Calculated results with some random noise added

Within approximate HSE06, a nearest-neighbor pair of a Li interstitial and S in place of one O atom in α-quartz SiO2 (remark: the host may rearrange around S_O–Li_i(0)) is found to have a binding energy, neutral complex from neutral partners of -0.26 eV.